{"formula": "H₅K₄O₁₆PSe₃", "sg": "P1", "xc": "ML-r2SCAN + SOC", "conduction spin splitting [meV]": 0.0}
{"formula": "rubidium nickel germanide Rb₃NiGe₄", "sg": "Pmmn", "xc": "ML-r2SCAN + SOC", "conduction spin splitting [meV]": 0.0}
{"formula": "thallium calcium mercury fluoride Tl₃CaHg₂F₉", "sg": "P3̄m1", "xc": "ML-r2SCAN + SOC", "conduction spin splitting [meV]": 0.0}
{"formula": "In6AsP5", "sg": "P31m", "xc": "ML-r2SCAN + SOC", "conduction spin splitting [meV]": 0.0}
{"formula": "Br₃Cl₄F₂Li₁₅O₃", "sg": "Immm", "xc": "ML-r2SCAN + SOC", "conduction spin splitting [meV]": 0.0}
{"formula": "Cl₄H₁₂P₄Sb₆Zn₂", "sg": "Fddd", "xc": "ML-r2SCAN + SOC", "conduction spin splitting [meV]": 0.0}
{"formula": "Ge6H5CuOS", "sg": "P212121", "xc": "ML-r2SCAN + SOC", "conduction spin splitting [meV]": 0.2}
{"formula": "rubidium indium selenide Rb₈In₂Se₇", "sg": "P2₁/c", "xc": "ML-r2SCAN + SOC", "conduction spin splitting [meV]": 0.0}
{"formula": "F₅RbTe", "sg": "Cmm2", "xc": "ML-r2SCAN + SOC", "conduction spin splitting [meV]": 21.9}
{"formula": "Ba₉CN₁₀Zr₂", "sg": "Cc", "xc": "ML-r2SCAN + SOC", "conduction spin splitting [meV]": 0.1}
{"formula": "ordered Rb₀.₅Na₀.₅NH₂", "sg": "P3₂21", "xc": "ML-r2SCAN + SOC", "conduction spin splitting [meV]": 0.0}
{"formula": "HgSeSi", "sg": "P3m1", "xc": "ML-r2SCAN + SOC", "conduction spin splitting [meV]": 0.5}
{"formula": "MnC₄N₃H₅Cl₂", "sg": "P2₁/m", "xc": "ML-r2SCAN + SOC", "conduction spin splitting [meV]": 0.0}
{"formula": "rubidium thallium palladium chloride RbTlPdCl₄", "sg": "Pmmm", "xc": "ML-r2SCAN + SOC", "conduction spin splitting [meV]": 0.0}
{"formula": "ClGa₂H₂N₉Si₆", "sg": "P1", "xc": "ML-r2SCAN + SOC", "conduction spin splitting [meV]": 0.0}
{"formula": "C11H9AgClN3Se", "sg": "P-1", "xc": "ML-r2SCAN + SOC", "conduction spin splitting [meV]": 0.0}
{"formula": "thallium lanthanum selenide TlLaSe₂", "sg": "R3̄m", "xc": "ML-r2SCAN + SOC", "conduction spin splitting [meV]": 0.0}
{"formula": "rubidium zinc telluride Rb₄ZnTe₅", "sg": "C2/c", "xc": "ML-r2SCAN + SOC", "conduction spin splitting [meV]": 0.0}
{"formula": "Br₆CsLi₂Sb", "sg": "R3", "xc": "ML-r2SCAN + SOC", "conduction spin splitting [meV]": 33.1}
{"formula": "alpha-zirconium tetrafluoride", "xc": "ML-r2SCAN + SOC", "conduction spin splitting [meV]": 0.0}
{"formula": "C₃HF₆GaO₄S₂", "sg": "C2/c", "xc": "ML-r2SCAN + SOC", "conduction spin splitting [meV]": 0.0}
{"formula": "AsCa₄NSe", "sg": "Cmcm", "xc": "ML-r2SCAN + SOC", "conduction spin splitting [meV]": 0.0}
{"formula": "GePt₃Rb₂S₆", "sg": "P3̄m1", "xc": "ML-r2SCAN + SOC", "conduction spin splitting [meV]": 0.0}
{"formula": "ordered Cs₀.₅Li₀.₅MgTe₀.₅S₁.₅", "sg": "Cmc2₁", "xc": "ML-r2SCAN + SOC", "conduction spin splitting [meV]": 0.5}